Surrogate-model predictions

ML-estimated HSE run on monoclinic HfO2, K–In complex (K_i–In_Hf) finished: complex binding energy (In_Hf (q = -1) + K_i (q = +1) ⇌ (In_Hf-K_i) (q = 0), energy released on pairing) = 0.54 eV